None of the values below was calculated or measured; each is a machine-learned estimate of what the named method would yield. Some random noise has been added.

Applied to an interstitial Al atom attached to the In2V complex in Ge, surrogate HSE06 gives the sequential binding energy (energy with which the preformed neutral cluster holds one further neutral interstitial) as about 3.3 eV.
With surrogate HSE06, the defect-defect binding energy for the O interstitial and the O interstitial on neighbouring sites in fluorite CeO2 (remark: all defects neutral) is -0.1 eV.
For Na substituting for Si directly beside the O_i defect in SiGe, ordered as zinc blende (the real alloy is random), the association energy (energy released on pairing, with all species neutral) expected from surrogate HSE06 is 1.54 eV.
The table lists the surrogate HSE06 defect-pair binding energy (all species neutral, positive for attraction) for the first-neighbour pair formed by a substitutional Ba atom and substitutional Ni on the Si site in silicon as about 1.72 eV.
The short answer is that the surrogate r2SCAN+rVV10 relaxed work of separation (impurity left on the energetically preferred surface) for NiAl(110) bonded to LaScO3(100) (orthorhombic perovskite structure) with 4.4e14 atoms/cm² of Zr in between (remark: this method failed a lab check: a work of adhesion's change between two substrates) is about 1.6 J/m2.
Density functional theory with surrogate r2SCAN puts the interfacial segregation energy (energy at the preferred interface site, taking the semiconductor interior as zero) for NbSi2 on Ge(110) with N at an interstitial site at the interface (remark: an idealized interface) at about -2.5 eV.
The surrogate HSE06 result for the binding energy of the first-neighbour pair formed by S at a site normally held by As and an interstitial W atom in zinc-blende BAs (remark: all defects neutral) is 0.5 eV.
We report the surrogate r2SCAN+rVV10 work of separation (relaxed, with the impurity staying on whichever surface gives the lower energy) for W(110) on Hf-ended HfB2(0001) (aluminium diboride structure) with 9.4 O atoms per square nanometre between them (remark: this method has passed no lab check, and failed one on pairs that react) as 1.7 J/m².
Going by surrogate HSE06, the neutral-state binding energy for a single Bi atom replacing Mo adjacent to H substituting for Mo in monolayer MoTe2 should be 1.2 eV.
Surrogate r2SCAN impurity-modified work of separation for the Cu3Au(111)/CrB-type VB(101) junction incorporating 3/4 ML of H (remark: not checked against measurements): about 1.2 J/m2.
Question: For an overlayer of CoAl(110) on TiSi2(111) (C54 structure) with a sheet density of 3.3e14 B atoms per cm² at the buried interface (remark: this method has passed no lab check, and failed one on pairs that react), what is the relaxed separation work (lower of the values for leaving the impurity on the film or on the substrate) in surrogate r2SCAN+rVV10? Answer: 3.4 J/m².
The surrogate HSE06 prediction for the neutral binding energy (referenced to the two isolated neutral defects, positive if pairing is favoured) of the nearest-neighbour configuration of the Sr-on-Si substitution and Pd occupying one Ge site in SiGe (F-43m) is 1.8 eV.
Within surrogate r2SCAN+rVV10, the work of separation (relaxed, with the impurity staying on whichever surface gives the lower energy) for the Ni(111)-on-α-silicon nitride-type Si3N4(0001) interface carrying 5.8e14 atoms/cm² of Cl (remark: this method failed its lab check) comes to 0.3 J/m².
Surrogate r2SCAN | an overlayer of Ru(0001) on B-ended ZrB2(0001) (aluminium diboride structure) with P at 0.38 monolayer coverage at the buried interface (remark: not checked against measurements) | separation energy per unit area (after relaxation, impurity kept on the side that minimizes the energy) | about 2.0 J/m²
What does surrogate r2SCAN give for the work of separation after relaxation of an interface holding a sheet density of 7.0e14 C atoms per cm² between Ag(001) and PtCoO2(01-12) (delafossite structure) (remark: not checked against measurements)? 0.38 J/m².
